Machine-learning estimates, not calculations

Crystal, Space group, System, Theory, Remark, Result
wurtzite GaN, -, Br on N's site next to Li on Ga's site, ML-predicted HSE06, shallow levels aren't counted, ε(+1/0) referenced to the valence band edge 0.42 eV
monoclinic HfO2, -, complex of a silicon atom occupying a hafnium site and a Li_i interstitial, ML-predicted HSE06, -, energy gain upon Si_Hf(0) + Li_i(+1) → Si_Hf–Li_i(+1) 0.9 eV
alpha-Al2O3, -, Sn_Al-Mn_i pair, ML-predicted HSE06, -, binding energy (attraction positive) for Sn_Al(+1) + Mn_i(+4) → Sn_Al–Mn_i(+5) -1.86 eV
3C-SiC, -, interstitial Cr next to interstitial H, ML-estimated HSE06, shallow levels aren't counted, thermodynamic charge transition level (+2/+1) from the valence band 1.02 eV
zircon-type HfSiO4, -, B on Si's site next to Zn on Si's site, ML-predicted HSE06, -, binding energy (attraction positive) for B_Si(-1) + Zn_Si(0) → B_Si–Zn_Si(-1) 0.92 eV
α-quartz SiO2, -, one C atom in place of a host O atom next to the Re_Si substitutional defect, estimated HSE06, -, energy gain upon C_O(-1) + Re_Si(0) → C_O–Re_Si(-1) 2.98 eV
monoclinic ZrO2, P21/c, Si on the Zr sublattice directly beside As occupying one O site, ML-HSE06, -, binding energy for all-neutral constituents 1.69 eV
InGaZnO4, P2/m, "N_i interstitial beside substitutional tin on the indium sublattice, an ordered alloy", surrogate HSE06, -, binding energy for E_F pinned at the conduction band's bottom 0.48 eV
zinc-blende GaAs, -, Cl on As's site next to interstitial Ga, ML-estimated HSE06, -, binding energy of the neutral pair 1.1 eV